Rough figures, taken from calculations and perturbed at random

Crystal	Space group	System	Method	Result
m-ZrO₂	-	Nb_{Zr}–Y_{Zr} center	approximate HSE06	binding energy E_b ((Nb_{Zr}-Y_{Zr})[-] formed from Nb_{Zr}[0] + Y_{Zr}[-], energy cost of separating the pair) -0.04 eV
α-Al₂O₃	R3̄c, #167	Y_{Al}–Zn_{Al} center	approximate HSE06	binding energy E_b ((Y_{Al}-Zn_{Al})[-] formed from Y_{Al}[0] + Zn_{Al}[-], energy cost of separating the pair) -0.26 eV
4H-SiC	-	As_{Si}–Cᵢ center	approximate HSE06	binding energy E_b ((As_{Si}-Cᵢ)[3+] formed from As_{Si}[+] + Cᵢ[2+], energy cost of separating the pair) -1.59 eV
wurtzite GaN	-	Fe_{Ga}–Si_{Ga} center	approximate HSE06	binding energy E_b ((Fe_{Ga}-Si_{Ga})[+] formed from Fe_{Ga}[0] + Si_{Ga}[+], energy cost of separating the pair) 0.39 eV
2H-AlN	-	Hf_{Al}–O_{N} center	approximate HSE06	binding energy E_b ((Hf_{Al}-O_{N})[-] formed from Hf_{Al}[0] + O_{N}[-], energy cost of separating the pair) 1.69 eV
diamond cubic Si	Fd-3m	As on Si's site next to Pt on Si's site	approximate HSE06	binding energy E_b ((As_{Si}-Pt_{Si})[+] formed from As_{Si}[+] + Pt_{Si}[0], energy cost of separating the pair) 0.48 eV
alpha-quartz SiO₂	-	Sn_{Si}–Hᵢ center	approximate HSE06	binding energy E_b ((Sn_{Si}-Hᵢ)[-] formed from Sn_{Si}[0] + Hᵢ[-], energy cost of separating the pair) 1.93 eV
monoclinic Ga₂O₃	-	Al_{Ga}–Zr_{Ga} center	approximate HSE06	binding energy E_b ((Al_{Ga}-Zr_{Ga})[+] formed from Al_{Ga}[0] + Zr_{Ga}[+], energy cost of separating the pair) 0.12 eV